The numbers that follow are not calculations or measurements: all are machine-learned estimates of what the specified method would give. Some random noise has been added.

Within ML-predicted r2SCAN+rVV10, the relaxed adhesion energy (work per area to split the interface, minimized over which surface keeps the impurity) for Ta2O5(110) covered first with 1/2 ML of oxygen and then with Ir(111) (remark: this method failed a lab check: a work of adhesion's change between two substrates) comes to about 0.7 J/m².
If you need the interfacial work of separation (both surfaces relaxed, impurity retained by the one that binds it more strongly) for Cu(111) on MgB2(10-11) with 3.0e14 boron atoms per square centimetre trapped beneath the film (remark: not checked against measurements), ML-predicted r2SCAN gives 2.6 J/m².
Using ML-predicted HSE06, we find that the Eb (> 0 is attractive) for neutral pair from neutral constituents for Ti on Ge's site next to W on Ge's site in diamond-cubic Ge (Fd-3m) is 1.23 eV.
Note on 1L-MoS2 with the selenium-on-S substitution sitting right next to an added platinum atom on top of the layer: pair binding energy (neutral charge states, negative if unbound) with ML-predicted HSE06 is 0.5 eV.
The segregation energy obtained with ML-predicted r2SCAN for an interface between amorphous Dy2O3 and SiGe(001) containing one selenium atom in place of a host Si atom (remark: an idealized interface; a learned potential made the glass) is -0.8 eV.
The separation energy per unit area (after relaxation, impurity kept on the side that minimizes the energy) that ML-predicted r2SCAN assigns to the Ag(111)/Ni2B(112) interface after the addition of 8.5 nitrogen atoms per square nanometre (remark: not checked against measurements) is 0.84 J/m².
